{"compound": "K7RbH4O8", "space_group": "Cm", "method": "ML-r2SCAN", "electron effective mass [m_e]": 1.48}
{"compound": "interface of MgSe1−xTex (x = 0.3125) with MgS1−xTex (x = 0.625), (001) orientation, at the in-plane lattice constant of GaSb", "method": "ML-HSE06 + spin-orbit coupling", "remark": "this method failed a lab check", "valence band offset Ev(MgSe0.6875Te0.3125) − Ev(MgS0.375Te0.625) [eV]": -0.29}
{"compound": "Re4Os2Ir", "space_group": "Cmcm", "method": "ML-r2SCAN", "ħω_p [eV]": 5.31}
{"compound": "amorphous Ag0.26As0.47Sb0.27", "method": "ML-r²SCAN+rVV10", "remark": "a learned potential made the glass", "mass density [g/cm^3]": 6.63}